1. Fe₄Ga₁₀Li₆C₁₅ (101̄2) (P3̄m1): ML-r2SCAN+rVV10 work function φ 3.91 eV
2. Nb2FeB2 (P4/mbm), (101) surface: ML-r2SCAN meta-GGA work function φ 4.18 eV